{"compound": "Al9Ag3AsP3Ru2", "space_group": "P-62m", "method": "ML-r2SCAN", "elastic shear modulus [GPa]": 46.2}
{"compound": "Hf7Rh6", "space_group": "P6_3/m, hexagonal", "system": "(21-30) slab", "method": "ML-r2SCAN", "work function [eV]": 3.83}